Surrogate-model predictions

According to surrogate HSE06, the Cu_Ge-V_Ge pair in quartz-type GeO2 has a binding energy (positive if they attract) (Cu_Ge(-2) + v_Ge(0) → Cu_Ge–v_Ge(-2)) of 1.77 eV.
At the estimated HSE06 level, an Al atom occupying a Ga site beside substitutional Ag on the Ga sublattice in crystalline InGaZnO4, with Ga and Zn ordered in rows shows a pair binding energy at total charge 0 of 0.13 eV.
According to surrogate HSE06, interstitial Cu next to interstitial Si in 4H-SiC (remark: shallow levels aren't counted) has a ε(+3/+1) measured down from the conduction band edge of 2.05 eV.
According to ML-predicted HSE06, the Ti_Hf-Na_i complex in monoclinic HfO2 (remark: shallow levels aren't counted) has a ε(+2/+1) above the valence band maximum of 0.23 eV.
At the surrogate HSE06 level, Be on Al's site next to In on Al's site in corundum (Al2O3) shows a binding energy (positive if they attract) (Be_Al(+2) + In_Al(0) → Be_Al–In_Al(+2)) of 0.24 eV.
According to ML-HSE06, the Mo_Zr-Sc_Zr pair in baddeleyite (ZrO2) (remark: shallow levels aren't counted) has a transition level above valence band (-1/-2) of 4.7 eV.
According to ML-predicted HSE06, the Fe_B-Ga_B complex in h-BN (remark: shallow levels aren't counted) has a ε(+1/0) referenced to the valence band edge of 0.84 eV.
At the estimated HSE06 level, a complex of a single La atom replacing Mg and interstitial H at nearest-neighbour separation in rock-salt MgO shows a reaction energy gain for La_Mg(+1) + H_i(-1) → La_Mg–H_i(0) of 0.92 eV.
According to estimated HSE06 hybrid DFT, a Te substitutional paired with vanadium at an interstitial site in diamond cubic silicon [#227] has an association energy (isolated defects minus complex) for Te_{Si}^+1 + vanadium_{i}^+1 ⇌ (Te_{Si}-vanadium_{i})^+2 of 0.34 eV.
At the ML-HSE06 level, Al on the Mo site next to interstitial Cl in 2H-MoS2 (remark: shallow levels aren't counted) shows a transition level above valence band (-1/-2) of 0.83 eV.
According to surrogate HSE06, the I-on-O substitution as a nearest neighbour of a single Ge atom replacing Si in alpha-quartz SiO2 has a charge-neutral pair binding energy of 1.37 eV.
At the ML-estimated HSE06 level, interstitial B with charge +3 in Cu2O [Pn-3m] (cuprite) shows a diffusion barrier of 0.96 eV.
At the ML-HSE06 level, the La_B-Mg_B pair in zinc-blende BAs (remark: shallow levels aren't counted) shows a thermodynamic charge transition level (+1/0) from the valence band of 0.02 eV.
At the estimated HSE06 level, Sb in place of one Si atom beside a Na_Si substitution in beta-Si3N4 [P63/m] (remark: shallow levels aren't counted) shows a transition level above valence band (-1/-2) of 2.07 eV.
According to ML-HSE06, the nearest-neighbour pair of one Mo atom in place of a host Sc atom and Ni at an interstitial site in bixbyite Sc2O3 (remark: shallow levels aren't counted) has a +1/0 charge-state transition energy above the VBM of 4.11 eV.
According to surrogate HSE06, As replacing a Ti atom paired with P on the O site in rutile TiO2 (remark: shallow levels aren't counted) has a ε(+6/+4) above the valence band maximum of 2 eV.
At the ML-estimated r2SCAN level, the interstitial Zr atom with charge +2 in SnO (tetragonal) shows a hopping barrier for long-range diffusion of 0.91 eV.
According to ML-estimated HSE06, Zn at a Ga site beside K substituting for Ga in wurtzite GaN [P63mc] (remark: shallow levels aren't counted) has a -1/-2 level, VBM-referenced of 1.54 eV.
At the ML-estimated HSE06 level, the B_Zr-Hf_O pair in Hf0.5Zr0.5O2 in hafnia's polar orthorhombic form, with Hf and Zr in alternate (001) planes shows a binding energy (positive if they attract) (B_Zr(-1) + Hf_O(-2) → B_Zr–Hf_O(-3)) of 2.18 eV.
According to ML-estimated HSE06, the vanadium interstitial paired with lanthanum-site aluminum in A-La₂O₃ (remark: shallow levels aren't counted) has a transition level above valence band (0/-1) of 4.55 eV.
At the ML-estimated HSE06 level, a nearest-neighbor pair of a Ga_i interstitial and a silver atom occupying a gallium site in zinc-blende GaAs (remark: shallow levels aren't counted) shows a +1/-1 level relative to the VBM of 0.99 eV.
According to surrogate HSE06, a single K interstitial and Be at a site normally held by Ga on neighbouring sites in zinc-blende GaP has a pair binding energy for a Fermi level at mid-gap of 0.52 eV.
At the ML-predicted r2SCAN level, substitutional Ga on the Ni sublattice diffusing with a Ni vacancy in fluorite-type NiSi2 shows a migration energy of 3.45 eV.
According to estimated HSE06, the first-neighbour pair formed by substitutional Ni on the Ge site and B at a site normally held by Ge in SiGe, ordered as zinc blende (the real alloy is random) has a fixed-charge binding energy (q = -1) of 0.07 eV.
According to ML-predicted HSE06, a complex of one Bi atom in place of a host C atom and S on the C sublattice at nearest-neighbour separation in diamond has a binding energy (positive if they attract) (Bi_C(0) + S_C(0) → Bi_C–S_C(0)) of 2.62 eV.
According to estimated HSE06, the As_N-Ga_Al complex in wurtzite AlN has a fixed-charge binding energy (q = +2) of 0.29 eV.
At the ML-estimated r2SCAN level, the -3 state of the Mo_Zn–V_Zn complex in ZnTe [F-43m] (zinc-blende) shows an energy barrier for diffusion (excluding formation) of 1.48 eV.
According to ML-estimated HSE06, a nearest-neighbor pair of nitrogen replacing an oxygen atom and a cadmium atom occupying a zinc site in wurtzite ZnO (remark: shallow levels aren't counted) has a position of the 0/-1 level above the VBM of 1.61 eV.
At the ML-r2SCAN level, interstitially diffusing S in the 0 charge state in bixbyite Y2O3 shows a migration enthalpy of 1.18 eV.
At the estimated HSE06 level, one Ga atom in place of a host O atom immediately neighbouring the Na_Ga substitutional defect in β-Ga2O3 (remark: shallow levels aren't counted) shows a +1/-1 ionization level above the VBM of 3.41 eV.
At the ML-predicted r2SCAN level, Be migration by the vacancy mechanism in W [Im-3m] (bcc, on W's site, paired with a vacancy of W) shows a rate-limiting migration barrier of 1.75 eV.
At the ML-predicted HSE06 level, Nb in place of one In atom next to a Te atom occupying an O site in bixbyite In2O3 [Ia-3] shows a binding energy (positive if they attract) (Nb_In(+2) + Te_O(0) → Nb_In–Te_O(+2)) of 0.22 eV.